Machine-learning estimates, not calculations

compound, system, method, complex binding energy with E_F at the conduction band's bottom [eV]
α-quartz SiO2, complex of H at an interstitial site and the V_Si defect at nearest-neighbour separation, ML-HSE06, -0.06